All values below are estimates from a machine-learned model of what the named method would give, not calculations or measurements. Some random noise has been added.

We report the ML-estimated HSE06 incremental binding energy (separate cluster and interstitial minus the combined complex, all neutral) for the defect in diamond-cubic germanium made by adding Ru at an interstitial site to the vacancy-centred Mg4V cluster as 2.6 eV.
For reference, the ML-estimated r²SCAN interfacial segregation energy (energy at the preferred interface site, taking the semiconductor interior as zero) for Te on the Si sublattice at an interface site in the HfGe/Si(100) stack (remark: an idealized interface) is about -2.4 eV.
We report the ML-estimated HSE06 sequential binding energy (energy with which the preformed neutral cluster holds one further neutral interstitial) for C at an interstitial site trapped by a single Se3V defect in Ge as about 1.2 eV.
Here the impurity-modified work of separation for Pd(111) deposited over 0.80 ML of Mn on baddeleyite-type ZrO2(111) (remark: this method failed a lab check: a work of adhesion's change between two substrates) is given by ML-estimated r²SCAN+rVV10 as 2.0 J/m².
The ML-estimated HSE06 result for the binding energy (positive if they attract) (between neutral defects) of the Cr_Ge–Cr_i complex in zinc-blende Si0.5Ge0.5 (F-43m, an ordered alloy) is 2.7 eV.
The neutral-interstitial binding energy obtained with ML-estimated HSE06 for one Cu atom in an interstitial position added to the dopant-decorated vacancy Ga4V in Si is about 2.2 eV.
The solute segregation energy (energy with the dopant at its preferred interface site less that with it in the semiconductor) obtained with ML-estimated r²SCAN for As on a host lattice site located at the Si(111)/Er5Si3 boundary (remark: an idealized interface) is about -1.3 eV.
The predicted complex binding energy (energy cost of separating the pair) for neutral defects for the Bi–Se complex (Bi(O)–Se(O)) in alpha-quartz silica, using ML-estimated HSE06, is about 0.22 eV.
ML-estimated HSE06 puts the complex binding energy (neutral defects, positive = bound) for a complex of a substitutional Cr impurity and a substitutional Be impurity in diamond cubic elemental silicon at 0.5 eV.
Checked the ML-estimated r²SCAN interface segregation energy (referenced to the dopant inside the semiconductor, negative if the best interface site attracts it) for the Cr_i defect at the interface of Si(100) with an overlayer of amorphous Sn0.6Zn0.4O1.6 (remark: an idealized interface; a learned potential made the glass) and got about -0.5 eV.
The short answer is that the ML-estimated r²SCAN+rVV10 relaxed work of adhesion for the Sn(100)/Ta-ended Ta2N(0001) junction incorporating 1/4 ML of Cl (remark: this method has passed no lab check, and failed one on pairs that react) is about 2.3 J/m².
Our ML-estimated HSE06 estimate of the binding energy (energy cost of separating the pair) for neutral pair from neutral constituents for the Ga_Si–C_i center in zinc-blende SiGe (ordered mixed crystal) is about 0.92 eV.
